Surrogate-model predictions

Within ML-estimated HSE06, the nearest-neighbour pair of substitutional Ta on the Hf site and a single Ba atom replacing Hf in polar orthorhombic HfO2 (remark: shallow levels aren't counted) is found to have an energy of the -5/-6 transition above the valence band top of 5.88 eV.
A nearest-neighbor pair of Be substituting for Hf and an Al_Hf substitution in HfZrO4 (space group Pc) (an ordered alloy) was studied in surrogate HSE06 (remark: shallow levels aren't counted), where its transition level above valence band (-1/-3) equals 1.81 eV.
B occupying one Ga site directly beside a single K atom replacing Ga in wurtzite GaN was studied in surrogate HSE06 (remark: shallow levels aren't counted), where its transition level for 0/-1 relative to the VBM equals 1.16 eV.
Within surrogate HSE06, the In_Sn-Si_Sn complex in rutile SnO2 (space group P42/mnm) (remark: shallow levels aren't counted) is found to have a ε(0/-1) above the valence band maximum of 1.04 eV.
Ca on Al's site next to Si on La's site in rhombohedral perovskite LaAlO3 was studied in surrogate HSE06 (remark: shallow levels aren't counted), where its transition level above valence band (+3/+2) equals 0.02 eV.
Mo occupying one Si site paired with the F-on-O substitution at nearest-neighbour distance in zircon, ZrSiO4 was studied in ML-HSE06 (remark: shallow levels aren't counted), where its transition level above valence band (-2/-3) equals 6.18 eV.
A nearest-neighbor pair of a C_i interstitial and silicon on the carbon site in diamond was studied in estimated HSE06 (remark: shallow levels aren't counted), where its E(0/-1) − E_VBM equals 3.33 eV.
Within ML-estimated HSE06, the Ga monovacancy and substitutional C on the O site on neighbouring sites in β-Ga2O3 (space group C2/m) (remark: shallow levels aren't counted) is found to have a ε(+4/+3) referenced to the valence band edge of 1.6 eV.
The Sr-on-Si substitution paired with Ga at a site normally held by Si at nearest-neighbour distance in zinc-blende SiGe (space group F-43m) (an ordered alloy) was studied in estimated HSE06 (remark: shallow levels aren't counted), where its 0/-1 charge-state transition energy above the VBM equals 0.15 eV.
As on Ge's site next to interstitial Mn in quartz-type GeO2 was studied in ML-estimated HSE06 (remark: shallow levels aren't counted), where its transition level above valence band (+2/+1) equals 2.43 eV.
One Ca atom in place of a host Si atom adjacent to Cl at an interstitial site in diamond cubic Si (space group Fd-3m) was studied in ML-HSE06 (remark: shallow levels aren't counted), where its 0/-1 charge-state transition energy above the VBM equals 0.67 eV.
The La_Hf-Nb_Hf pair in zircon-type HfSiO4 was studied in ML-predicted HSE06 (remark: shallow levels aren't counted), where its transition level above valence band (-1/-2) equals 5.44 eV.